Machine-learning estimates for known or invented materials (not simulated directly):

crystal	symmetry	method	Young's modulus [GPa]
Co2(SO3)F2	Pnma	ML-r2SCAN+U	106
MgAsGa	#74	ML-r2SCAN meta-GGA	77
Hf₆BeBi₂	#189	ML-r2SCAN meta-GGA	173
EuZn₃Fe₄O₁₂	#148	ML-r2SCAN+U	199
Nb₆ZrZn₅	#65	ML-DFT (PBEsol)	116
Hg₄Te₂SeS	#82	ML-r2SCAN+rVV10	35.7
SnAsO4	C2/m	ML-r2SCAN+rVV10	128
HfMn₂Al₃Co₄Pt₂	#6	ML-r2SCAN meta-GGA	221
Hf₄AlC₂Se	#187	ML-r2SCAN meta-GGA	287
BaLiGaSiO5	Cc	ML-r2SCAN meta-GGA	106
LaPCu₄	#216	ML-r2SCAN meta-GGA	87
Gd₄TiO₈	#62	ML-r2SCAN meta-GGA	145